Rough figures, taken from calculations and perturbed at random.

The predicted 3D migration barrier for Li migration by the interstitial mechanism in Cu2O (Pn-3m, cuprite, charge +1), using approximate r2SCAN, is about 0.1 eV.
Entry for the Mg_{C}-P_{C} complex in diamond (carbon): approximate HSE06 pair binding energy (neutral defects, > 0 is attractive) = about 4.4 eV.
Checked the approximate HSE06 pair binding energy ((N_{O}–Sn_{In})• from N_{O}× + Sn_{In}•, > 0 is attractive) for the N_{O}-Sn_{In} complex in monoclinic indium gallium zinc oxide (P2/m, ordered alloy) and got about -0.7 eV.
Modelling Cd replacing Ga or In at the interface of In₀.₅Ga₀.₅P grown on GaAs(001) (0.78×10¹⁴ atoms/cm²) with approximate r2SCAN, one finds that the ΔE_seg (In₀.₅Ga₀.₅P bulk → interface) is about -0.1 eV.
With exchange and correlation described by approximate HSE06, the migration energy barrier along the [0 0 1] direction for diffusion of interstitial Zr in α-quartz germanium oxide (charge state +2) (remark: At the highest saddle the closed shell isn't the lowest electronic state) is about 2.85 eV.
Approximate r²SCAN+rVV10 predicts the unrelaxed W_sep for the Mo(110)–1L-InSe interface (remark: the sheet didn't stay whole) to be 4.32 J/m2.
Next is a rhombohedral InF₃(0001)/orthorhombic SrCaSn(001) heterostructure, where approximate r²SCAN+rVV10 with HSE06 band edges puts the valence band offset (InF₃ relative to SrCaSn) at about -5.90 eV.
With approximate HSE06, the energy of the interstitial configuration in the interior of the Si₀.₇₅Ge₀.₂₅ layer, measured from the primary interface site for interfacial Br_i in Si₀.₇₅Ge₀.₂₅/Si(110) (1.19×10¹⁴ atoms/cm²) (remark: another sort of site lies lower; the alloy is an ordered stand-in) is 0.0 eV.
Next is a GaAs₀.₁₈₇₅P₀.₈₁₂₅/GaP₀.₈₁₂₅Sb₀.₁₈₇₅ heterostructure, coherently strained to (001)-oriented GaP, where approximate HSE06 with spin–orbit coupling puts the conduction band offset (GaP₀.₈₁₂₅Sb₀.₁₈₇₅ relative to GaAs₀.₁₈₇₅P₀.₈₁₂₅) at -0.20 eV.
Estimated conduction band offset (β-Al₀.₅In₀.₂₅Ga₁.₂₅O₃ relative to β-Al₁.₅Ga₀.₅O₃) for a β-Al₁.₅Ga₀.₅O₃/β-Al₀.₅In₀.₂₅Ga₁.₂₅O₃ heterostructure, coherently strained to (001)-oriented β-Al₁.₂₅In₀.₂₅Ga₀.₅O₃ (approximate dielectric-dependent hybrid with spin–orbit coupling): about -1.2 eV.
The predicted E_CBM - E(0/1-) for C on Si's site next to In on Si's site in diamond cubic Si (Fd-3m), using approximate HSE06, is 0.64 eV.
